Surrogate-model predictions

* monoclinic HfO2 (P21/c), interstitial Cu next to interstitial H: surrogate HSE binding energy of the complex for (Cu$_{\mathrm{i}}$–H$_{\mathrm{i}}$)′′ from Cu$_{\mathrm{i}}$′ + H$_{\mathrm{i}}$′ (isolated defects minus complex) 0.15 eV